Values estimated by a neural network for possibly hypothetical materials (not simulated directly):

ML-DFT (r2SCAN) run on Na2PtCuSn2 [Cccm, orthorhombic] finished: ΔHf = -0.3 eV per atom
ML-DFT (r2SCAN) run on Ba2GaAl2 [C2/m] finished: ΔHf = -0.3 eV per atom
ML-r2SCAN+rVV10 run on InGa6Ru4O21 [I-4m2, tetragonal] finished: ΔHf = -1.5 eV per atom
ML-r2SCAN+rVV10 run on SiSn23Ge8Te32 [Cm] finished: ΔHf = -0.2 eV per atom